Estimates, from a fitted model

Room-temperature ML-estimated Young's modulus of Dy<sub>3</sub>Zn<sub>4</sub>: 77 GPa